Estimates, from a fitted model

Columns: ML-estimated c-axis lattice constant [Å]; ML-estimated Debye characteristic temperature [K]
P4/nmm CuSbRhS = 12.24, 250
I4/mcm Zn3AsN = 9.80, 340
I-4 AlZnInSe4 = 10.84, 240
R-3m NaRhS$_{2}$ = 18.34, 350
P4/nmm CuSnTeO = 10.84, 180
R-3c P3SnCoO11 = 14.44, 500
R-3m Li$_{0.6}$Na$_{0.4}$Ni$_{0.3}$Al$_{0.2}$Co$_{0.5}$O$_{2}$ = 18.30, 600
P-6 K9Ce2Mg3P7 = 8.67, 260